Surrogate-model predictions

| Compound | Method | Remark | Ideal work of separation [J m-2] |
|---|---|---|---|
| Pnma Cr3C2(100) on F-43m ZnSe(100) | ML-estimated r²SCAN+rVV10 | this method failed a lab check: work of separation | 2.3 |
| NbAs (101) (I4_1md) on CaCd2Sb2 (0001) (P-3m1) | ML-estimated r²SCAN+rVV10 | this method failed a lab check: work of separation | 1.2 |
| NbAs (101) (I4_1md) on NaYS2 (0001) (R-3m) | ML-estimated r²SCAN+rVV10 | this method failed a lab check: work of separation | 0.3 |
| Na (111) (Im-3m) on YPd3 (111) (Pm-3m) | ML-estimated r²SCAN+rVV10 | - | 1.5 |
| MoP (0001) (P-6m2) on Mg2PN3 (100) (Cmc2_1) | ML-estimated r²SCAN+rVV10 | this method failed a lab check: work of separation | 2 |
| P-6m2 NbN(10-10) on P4/nmm NdSF(001) | ML-estimated r²SCAN+rVV10 | this method failed a lab check: work of separation | 0.6 |
| I4/mmm WSi2(101) on P4/mbm Ta3B2(111) | ML-estimated r²SCAN+rVV10 | - | 4.3 |
| Ca3BiN (100) (Pm-3m) on KHgF3 (100) (Pm-3m) | ML-estimated r²SCAN+rVV10 | - | 3.3 |
| Nb (110) (Im-3m) on Hf5Si3 (10-11) (P6_3/mcm) | ML-estimated r²SCAN+rVV10 | - | 3.8 |
| Mo (110) (Im-3m) on Al4C3 (0001) (R-3m) | ML-estimated r²SCAN+rVV10 | this method failed a lab check: work of separation | 2.2 |
| R-3m Bi(0001) on Fd-3m ZrW2(100) | ML-estimated r²SCAN+rVV10 | - | 2.6 |
| Rh (111) on top of V-terminated SrVO3 (001) | ML-estimated r²SCAN+rVV10 | this method has passed no lab check, and failed one on pairs that react | 1.8 |
| FeCo (110) (Pm-3m) on MnF2 (100) (P4_2/mnm) | ML-estimated r²SCAN+rVV10 | this method failed a lab check: work of separation | 1 |
| CoAl (100) (Pm-3m) on AlInAs2 (100) (P-4m2) [zincblende (110)] | ML-estimated r²SCAN+rVV10 | this method failed a lab check: work of separation | 3.6 |
| Fe2B (001) (I4/mcm) on SrTe (100) (Fm-3m) | ML-estimated r²SCAN+rVV10 | this method failed a lab check: work of separation | 1.3 |
| BaMoO3 (100) (Pm-3m) on BaTiO3 (100) (Amm2) | ML-estimated r²SCAN+rVV10 | this method failed a lab check: work of separation | 2.9 |
| CaZn2P2 (10-11) (P-3m1) on AlN (10-10) (P6_3mc) | ML-estimated r²SCAN+rVV10 | - | 1.2 |
| Cu3Au (100) (Pm-3m) on Rh2O3 (100) (Pbcn) | ML-estimated r²SCAN+rVV10 | this method failed a lab check: work of separation | 2.6 |
| LaPt2 (111) (Fd-3m) on PtCoO2 (0001) (R-3m) | ML-estimated r²SCAN+rVV10 | - | 5 |
| Li (110) on top of SrO-terminated SrTiO3 (001) | ML-estimated r²SCAN+rVV10 | this method failed a lab check: a work of adhesion's change between two substrates | 0.9 |
| LaNi2 (100) (Fd-3m) on Os (10-11) (P6_3/mmc) | ML-estimated r²SCAN+rVV10 | - | 4.3 |
| Sb (01-15) (R-3m) on TaRu (101) (P4/mmm) | ML-estimated r²SCAN+rVV10 | - | 2.3 |
| Pt3Sn (111) on top of NbB (010) | ML-estimated r²SCAN+rVV10 | this method has passed no lab check, and failed one on pairs that react | 4.2 |
| ZrB12 (100) (Fm-3m) on InAs (100) (F-43m) | ML-estimated r²SCAN+rVV10 | this method failed a lab check: work of separation | 1.6 |